Within ML-r2SCAN+rVV10, WSi2N4 monolayer contacted by Ca2N is found to have an energy per unit area to separate the interface into unrelaxed slabs of 0.77 J/m^2.

Within ML-r2SCAN+rVV10, PdSe2 monolayer contacted by NiAl (110) is found to have an energy per unit area to separate the interface into unrelaxed slabs of 2.63 J/m^2.

MoSi2N4 monolayer contacted by Bi (01-12) was studied in ML-r2SCAN+rVV10, where its energy per unit area to separate the interface into unrelaxed slabs equals 0.29 J/m^2.

GaSe monolayer contacted by ZrTe2 was studied in ML-r2SCAN+rVV10, where its energy per unit area to separate the interface into unrelaxed slabs equals 0.24 J/m^2.

Within ML-r2SCAN+rVV10, Sb2Te3 monolayer contacted by As (0001) is found to have an energy per unit area to separate the interface into unrelaxed slabs of 0.29 J/m^2.

Within ML-r2SCAN+rVV10, PtTe2 monolayer contacted by Nb (110) is found to have an energy per unit area to separate the interface into unrelaxed slabs of 2.02 J/m^2.

Within ML-r2SCAN+rVV10, GaS monolayer contacted by CoSi2 (111) is found to have an energy per unit area to separate the interface into unrelaxed slabs of 0.30 J/m^2.

Within ML-r2SCAN+rVV10, monolayer α-In2Se3 (octahedral In down) on graphite is found to have an energy per unit area to separate the interface into unrelaxed slabs of 0.32 J/m^2.

MoTe2 monolayer contacted by Ag (100) was studied in ML-r2SCAN+rVV10, where its energy per unit area to separate the interface into unrelaxed slabs equals 0.79 J/m^2.

GaS monolayer contacted by VSe2 was studied in ML-r2SCAN+rVV10, where its energy per unit area to separate the interface into unrelaxed slabs equals 0.26 J/m^2.

monolayer PdS2 on Pt(110) was studied in ML-r2SCAN+rVV10, where its energy per unit area to separate the interface into unrelaxed slabs equals 1.81 J/m^2.

PtTe2 monolayer contacted by Co (0001) was studied in ML-r2SCAN+rVV10, where its energy per unit area to separate the interface into unrelaxed slabs equals 1.52 J/m^2.

Within ML-r2SCAN+rVV10, HfS2 monolayer contacted by TaC (100) is found to have an energy per unit area to separate the interface into unrelaxed slabs of 1.04 J/m^2.

h-BN monolayer contacted by Mg (0001) was studied in ML-r2SCAN+rVV10, where its energy per unit area to separate the interface into unrelaxed slabs equals 0.19 J/m^2.

PtSe2 monolayer contacted by Td-MoTe2 was studied in ML-r2SCAN+rVV10, where its energy per unit area to separate the interface into unrelaxed slabs equals 0.28 J/m^2.

Within ML-r2SCAN+rVV10, MoSi2N4 monolayer contacted by NiTe2 is found to have an energy per unit area to separate the interface into unrelaxed slabs of 0.29 J/m^2.